Within ML-r²SCAN shifted to the HSE06 gap, CsLiNd2Mo4O16 (space group P-1) is found to have an ideal solar cell efficiency η (thickness L = 0.5 μm, direct absorption) of 0.0 %.